Properties predicted by machine learning for materials that may not exist (not calculations)

At the ML-r²SCAN, averaged at 300 K, over all directions level, NaHfMnAsN4 [R-3m] shows an avg. m_h* of 1.34 m0.